Within ML-r²SCAN+U, EuCoP2O7 (P-1, triclinic) is found to have a maximum phonon frequency of 1210 cm^-1.
Within ML-r2SCAN, TeCoO4 (Cc, monoclinic) is found to have a maximum phonon frequency of 770 cm^-1.
SrMg2Fe (Pnma, orthorhombic) was studied in ML-r2SCAN, where its maximum phonon frequency equals 287 cm^-1.
La4Al (P213) was studied in ML-r2SCAN, where its maximum phonon frequency equals 192 cm^-1.
Within ML-r2SCAN, LaGe6N8 (Imm2, orthorhombic) is found to have a maximum phonon frequency of 926 cm^-1.
Within ML-r2SCAN, InYAs2 (P-4m2) is found to have a maximum phonon frequency of 238 cm^-1.
Ba2CeO4 (Pbam) was studied in ML-r2SCAN, where its maximum phonon frequency equals 542 cm^-1.
Cs2SeO4 (Pnma, orthorhombic) was studied in ML-r2SCAN, where its maximum phonon frequency equals 890 cm^-1.